compound & space group & case & method & result \\
\hline
tetragonal barium phosphide (Ba$_5$P$_3$) & No. 140 & (112) surface plane & ML-RPBE & E$_{ads}$(O) from RPBE -1.88 eV \\
Ta2IrB2 & P4/mbm & (110) surface & ML-RPBE & ΔE$_{ads}$(CO) at the RPBE level -1.93 eV \\
tetragonal intermetallic ZrCr$_2$Al$_4$(114) & No. 139 & - & an ML model of the study of adsorption in HSE06+D4 (starting from r2SCAN's structures) & S adsorption energy (HSE06+D4) -2.78 eV \\
Li3In3Sn5 & P-42m & (100) surface & ML-BEEF-vdW, on RPBE's structures & adsorption energy ΔE$_{ads}$ of OH calculated with the BEEF-vdW functional -1.07 eV \\
tetragonal lanthanum copper carbide (La$_4$Cu$_4$C) & No. 139 & (301) surface plane & ML-RPBE & E$_{ads}$(H) from RPBE -0.72 eV \\
tetragonal intermetallic CaPd$_4$Ga$_2$(310) & No. 136 & - & ML-RPBE & E$_{ads}$(H) from RPBE -0.35 eV \\
orthorhombic platinum hafnium silicide (Pt$_2$HfSi) & No. 62 & (121) surface plane & an ML model of the study of adsorption in HSE06 (starting from r2SCAN's structures) & DFT-HSE06 adsorption energy of atomic oxygen -1.41 eV \\
monoclinic calcium zinc germanide (Ca$_2$ZnGe) & No. 11 & (010) surface plane & ML-RPBE & E$_{ads}$(C) from RPBE 2.85 eV \\
rhombohedral intermetallic Pt$_3$Zr$_4$(0001) & No. 166 & - & ML-RPBE & ΔE$_{ads}$(CO) at the RPBE level -1.56 eV \\
hexagonal lanthanum nickel germanide (LaNi$_3$Ge$_2$) & No. 194 & (0001) surface plane & an ML model of the study of adsorption in HSE06 (starting from r2SCAN's structures) & DFT-HSE06 adsorption energy of atomic sulfur -2.93 eV \\
trigonal strontium tin boride (SrSnB$_{12}$) & No. 147 & (10$\bar{1}$1) surface plane & ML-RPBE & E$_{ads}$(C) from RPBE 2.59 eV \\
wurtz-kesterite Ag$_2$CdSnS$_4$(010) & - & - & ML-RPBE & E$_{ads}$(H) from RPBE 0.73 eV \\
orthorhombic titanium palladium boride (Ti$_5$Pd$_2$B$_8$) & No. 71 & (001) surface plane & ML-RPBE & E$_{ads}$(H) from RPBE -0.37 eV \\
Ti4Mo3 & C2/m & (20-1) surface & ML-r²SCAN & meta-GGA (r2SCAN) adsorption energy for *F -2.60 eV \\
orthorhombic intermetallic Mg$_5$Co$_2$Al(041) & No. 55 & - & an ML model of the study of adsorption in HSE06 (starting from r2SCAN's structures) & DFT-HSE06 adsorption energy of atomic hydrogen -0.71 eV \\
orthorhombic intermetallic MoRu$_6$Ga$_5$(010) & No. 65 & - & ML-r²SCAN & meta-GGA (r2SCAN) adsorption energy for *H -0.44 eV \\
monoclinic zirconium rhodium nitride (Zr$_6$Rh$_2$N) & No. 12 & (131) surface plane & an ML model of the study of adsorption in HSE06 (starting from r2SCAN's structures) & DFT-HSE06 adsorption energy of atomic oxygen -3.39 eV \\
LaPd5Pt2 & I4/mmm & (101) surface & an ML model of the study of adsorption in HSE06+D4 (starting from r2SCAN's structures) & H adsorption energy (HSE06+D4) -0.96 eV \\
V2NiC & P63/mmc & (10-12) surface & an ML model of the study of adsorption in HSE06+D4 (starting from r2SCAN's structures) & F adsorption energy (HSE06+D4) -2.46 eV \\
monoclinic vanadium fluoride (V$_2$F$_7$) & No. 7 & (010) surface plane & an ML model of the study of adsorption in HSE06 (starting from r2SCAN's structures) & DFT-HSE06 adsorption energy of atomic hydrogen -0.46 eV \\
monoclinic intermetallic CsBa$_2$Pt$_8$(010) & No. 8 & - & ML-RPBE & ΔE$_{ads}$(HCOO) at the RPBE level -2.17 eV \\
LaPdSn & Pnma & (101) surface & an ML model of the study of adsorption in HSE06 (starting from r2SCAN's structures) & E$_{ads}$ of OH (HSE06) -1.53 eV \\
orthorhombic intermetallic ZrTa$_5$V$_2$Ga$_7$(001) & No. 44 & - & ML-r²SCAN & meta-GGA (r2SCAN) adsorption energy for *N -2.23 eV \\
orthorhombic intermetallic Ru$_{24}$OsPt$_{23}$(311) & No. 65 & - & ML-r²SCAN & ΔE$_{ads}$(H$_2$O) at the r²SCAN level -0.77 eV \\